Predictions of a model fitted to DFT for real and hypothetical materials (not calculations).

Compound & Symmetry & System & Theory & Remark & Result \\
\hline
Ta₂O & P4/nmm & O–Ta antisite pair, charge: 0 & ML-r2SCAN+rVV10 & - & energy cost of swapping two nearby atoms 5.05 eV \\
ScNiP & P6₃/mmc & Sc–Ni antisite pair, charge: 0 & ML-r²SCAN & - & energy cost of swapping two nearby atoms 4.63 eV \\
SiSe₂ (103) & P4₂/nmc & - & ML-r2SCAN+rVV10 & - & valence band maximum below the vacuum level 5.74 eV \\
SrCu₂Zn₅ (010) & Immm & - & ML-r²SCAN & - & electron work function 3.64 eV \\
MgBeGe₂As₄ & I-4 & - & ML-r²SCAN & - & mean κ_lat at 300 K with no phonon–isotope scattering (r2SCAN phonon BTE) 22.8 W/mK \\
Pmc2₁ AlInN₂(100) [wurtzite (11-20)] with a P6₃cm GdInO₃(11-20) overlayer & - & - & ML-r2SCAN+rVV10 with HSE06 band edges & 4f levels left out & valence band offset (film relative to the substrate) -1.39 eV \\
PbB₂O₃F₂ & P31m & - & ML-r²SCAN & - & electron band mass 1.09 mₑ \\
SrNb2O4 & Pbcm & Cl on O's site & ML-HSE & further charges may be stable & ε(+/0) − Ev 0.73 eV \\
Fe₃Ga₂Al & Imma & - & ML-r²SCAN & - & E_form -0.12 eV atom⁻¹ \\
K₂Hf₃O₆(O₂) & Pmmn & - & ML-r²SCAN & without LO-TO splitting & highest phonon wavenumber at q = 0 (without LO–TO splitting) 943 cm-1 \\
CaWON2 & P1 & - & ML-r²SCAN & - & mh 1.15 mₑ \\
Ir(111) on a paratellurite-type TeO₂(101) substrate & - & - & ML-r2SCAN+rVV10 with HSE06 band edges & - & n-type barrier height 2.00 eV \\
bilayer Nb₂CS₂ in the 1T phase & - & - & ML-r2SCAN+rVV10 & this method failed a lab check & work of separation 0.393 J m⁻² \\
Ca3CdTe4 & P-43m & - & ML-r²SCAN & - & electron band mass 0.33 mₑ \\
Sr₂CaInO (100) & P4/mmm & - & ML-r2SCAN+rVV10 & - & E_surf 0.77 J m⁻² \\
V₅Mn₄Ir & Cmcm & neutral vacancy on the Mn sublattice (v(Mn)), Mn-rich conditions & ML-r²SCAN & - & formation energy 2.32 eV \\